{"compound": "a-Zr₀.₅₃Si₀.₄₇O₁.₄₇₉N₀.₃₄₇", "method": "ML-r2SCAN+rVV10", "remark": "a learned potential made the glass", "Young's modulus [GPa]": 117}
{"compound": "amorphous 47.4La₂O₃·17.5Nb₂O₅·24.6SiO₂·10.5Bi₂O₃", "method": "ML-r2SCAN+rVV10", "remark": "a learned potential made the glass", "Young's modulus [GPa]": 74}